BaAl2Ge2O8 feldspar, As_Ge; ML-r2SCAN with HSE06 band edges (remark: further charges may be stable); charge-state transition level (0/−) referenced to the VBM: 4.21 eV
Ag4 Ba3 P1 Sb3 Sr1 (Pm), V_Ag; ML-DFT-HSE06 (remark: further charges may be stable); charge-state transition level (0/−) referenced to the VBM: 0.00 eV
Al1 Cl4 Pd1 (P-42c), Cl_i; ML-DFT-HSE06 (remark: further charges may be stable); charge-state transition level (0/−) referenced to the VBM: 1.03 eV
Cd3 Mg1 O4 (P-43m), Nd_Cd; ML-r2SCAN with HSE06 band edges (remark: further charges may be stable; 4f levels left out); charge-state transition level (0/−) referenced to the VBM: 2.41 eV
Mo2 O9 Zn3 (P21/m), Rh_Mo; ML-r2SCAN with HSE06 band edges (remark: further charges may be stable); charge-state transition level (0/−) referenced to the VBM: 2.08 eV
Al1 Bi1 Ni2 Ti2 (I-42d), V_Ti; ML-r2SCAN with HSE06 band edges (remark: further charges may be stable); charge-state transition level (0/−) referenced to the VBM: 0.29 eV
MgHfF6 (R-3), S on F's site; ML-DFT-HSE06 (remark: further charges may be stable); charge-state transition level (0/−) referenced to the VBM: 5.95 eV
As2 Mg1 Sr2 (Cmc21), C_As; ML-r2SCAN+rVV10 with HSE06 band edges (remark: further charges may be stable); charge-state transition level (0/−) referenced to the VBM: 0.75 eV